Surrogate-model predictions

| crystal | theory | remark | work of separation [J/m²] |
|---|---|---|---|
| fcc Au(111) on top of rhombohedral NaYS2(10-11) | ML-estimated r²SCAN+rVV10 | this method failed a lab check: work of separation | 0.78 |
| cubic HfC(100) on top of WC-type MoP(10-11) | ML-estimated r²SCAN+rVV10 | - | 2.7 |
| Pm-3m NdHg(110) on Fm-3m Al(100) | ML-estimated r²SCAN+rVV10 | - | 1.95 |
| β-Ta2N(10-10) on top of CsCl-type PrCd(111) | ML-estimated r²SCAN+rVV10 | - | 2.9 |